amorphous Si48Sr26Al26 oxynitride with 11% N by ML-r2SCAN with HSE06's shift (remark: a learned potential made the glass; this method failed a lab check) => predicted Tauc gap 5.62 eV
amorphous Al55Hf38Y7 oxide by ML-r2SCAN with HSE06's shift (remark: a learned potential made the glass; this method failed a lab check) => predicted Tauc gap 5.80 eV